Approximate values: calculated results with some random noise added.

The approximate HSE result for the (-2/-4) thermodynamic transition level above the valence band edge of the Mg_Hf–Sn_Hf complex in m-HfO2 is 4.5 eV.
Using approximate PBE0, we find that the (+4/+1) thermodynamic transition level above the valence band edge for the N_O–Y_Zr complex in zircon-type ZrSiO4 (remark: N_O–Y_Zr(+4) may not be converged; the host may rearrange around N_O–Y_Zr(+1); the host may rearrange around N_O–Y_Zr(+4)) is about 1.71 eV.
The approximate r²SCAN number for the (-1/-2) thermodynamic transition level above the valence band edge of a Vac_C center in diamond (C) is about 4.21 eV.
Question: For the Mg_Hf–Ta_Hf complex in o-HfO2 (Pca21) (remark: some electrons of Mg_Hf–Ta_Hf(-5) may be the host's own; Mg_Hf–Ta_Hf(-5) may not be converged; some electrons of Mg_Hf–Ta_Hf(-6) may be the host's own; Mg_Hf–Ta_Hf(-6) may not be converged), what is the (-5/-6) thermodynamic transition level above the valence band edge in approximate PBE0? Answer: 6.01 eV.
Approximate r²SCAN (+1/0) thermodynamic transition level above the valence band edge for the C_Si–H_i complex in diamond cubic Si: about -0.77 eV.
The (+3/+2) thermodynamic transition level above the valence band edge for C on N's site next to a vacancy of N in wurtzite AlN (P63mc), according to approximate HSE, is about 0.56 eV.
